Machine-learning estimates (not first-principles results).

1. chalcopyrite MgGeP2(100)/hexagonal CdS(11-20) heterojunction: ML-r²SCAN+rVV10 with HSE06 band edges valence-band offset (film minus the substrate) 0.98 eV
2. tetragonal Zr3GeO8(001)/orthorhombic SrSi6N8(010) heterojunction, fit 3: ML-r²SCAN+rVV10 with HSE06 band edges valence-band offset (film minus the substrate) -2.23 eV
3. orthorhombic SiSe2(110)/orthorhombic Sr3P4(110) heterojunction: ML-r²SCAN+rVV10 with HSE06 band edges valence-band offset (film minus the substrate) -1.87 eV
4. tetragonal BaTiO3(110)/cubic Ca3SnO(110) heterojunction: ML-r²SCAN+rVV10 with HSE06 band edges valence-band offset (film minus the substrate) -3.82 eV
5. orthorhombic Mg2SiO4(100)/rhombohedral NaLuS2(10-14) heterojunction: ML-r²SCAN+rVV10 with HSE06 band edges valence-band offset (film minus the substrate) -2.13 eV
6. wurtz-stannite Cu2CdSiSe4(010)/tetragonal BaAl2Te4(100) heterojunction: ML-r²SCAN+rVV10 with HSE06 band edges valence-band offset (film minus the substrate) 0.42 eV
7. rhombohedral BaTiO3(11-20)/rhombohedral CaCN2(01-12) heterojunction: ML-r²SCAN+rVV10 with HSE06 band edges valence-band offset (film minus the substrate) -1.38 eV
8. Cc Cu2GeS3(010) on P63/m Si3N4(0001): ML-r²SCAN+rVV10 with HSE06 band edges valence-band offset (film minus the substrate) 0.92 eV
9. P-43m Cu3NbS4(100) on I-42d AgInS2(110): ML-r²SCAN+rVV10 with HSE06 band edges valence-band offset (film minus the substrate) 0.17 eV
10. C2/m AlNbO4(20-1) on I-42d SiO2(001): ML-r²SCAN+rVV10 with HSE06 band edges valence-band offset (film minus the substrate) 1.66 eV
11. rock-salt LiF(100)/rhombohedral AgScO2(0001) heterojunction: ML-r²SCAN+rVV10 with HSE06 band edges valence-band offset (film minus the substrate) -5.41 eV
12. antiperovskite Na3OCl(110)/hexagonal InGaO3(10-12) heterojunction: ML-r²SCAN+rVV10 with HSE06 band edges valence-band offset (film minus the substrate) 2.37 eV
13. Fm-3m NaCl(100) on P63/mmc MoTe2(0001): ML-r²SCAN+rVV10 with HSE06 band edges valence-band offset (film minus the substrate) -2.52 eV
14. orthorhombic Si2N2O(110)/rhombohedral Ag3AsSe3(11-20) heterojunction: ML-r²SCAN+rVV10 with HSE06 band edges valence-band offset (film minus the substrate) -2.08 eV
15. Fm-3m Xe(100) on P4mm BaTiO3(210): ML-r²SCAN+rVV10 with HSE06 band edges valence-band offset (film minus the substrate) -2.10 eV
16. Fd-3m C(100) on P4/nmm SnO(001): ML-r²SCAN+rVV10 with HSE06 band edges valence-band offset (film minus the substrate) -0.89 eV
17. trigonal TiS2(0001)/fluorite ThO2(111) heterojunction: ML-r²SCAN+rVV10 with HSE06 band edges valence-band offset (film minus the substrate) 0.72 eV
18. monoclinic AlWO4(20-1)/ferroelectric orthorhombic HfO2(210) heterojunction: ML-r²SCAN+rVV10 with HSE06 band edges valence-band offset (film minus the substrate) 0.76 eV
19. chalcopyrite-type CuPN2(110)/tetragonal SrS2(112) heterojunction: ML-r²SCAN+rVV10 with HSE06 band edges valence-band offset (film minus the substrate) -0.62 eV
20. tetragonal SnO2(101)/cubic SiC2N4(100) heterojunction: ML-r²SCAN+rVV10 with HSE06 band edges valence-band offset (film minus the substrate) -1.12 eV
21. enargite-type Cu3PSe4(110)/cubic ScAuSn(110) heterojunction: ML-r²SCAN+rVV10 with HSE06 band edges valence-band offset (film minus the substrate) -0.81 eV
22. orthorhombic Sr3Sn2O7(100)/hexagonal BeO(11-20) heterojunction: ML-r²SCAN+rVV10 with HSE06 band edges valence-band offset (film minus the substrate) 0.63 eV
23. P-4m2 InGaSb2(100) [zincblende (110)] on R-3m Sb2Te2Se(0001): ML-r²SCAN+rVV10 with HSE06 band edges valence-band offset (film minus the substrate) 0.37 eV
24. cubic RbF(100)/TiO2(100) [P4_2/mnm] heterojunction: ML-r²SCAN+rVV10 with HSE06 band edges valence-band offset (film minus the substrate) 0.66 eV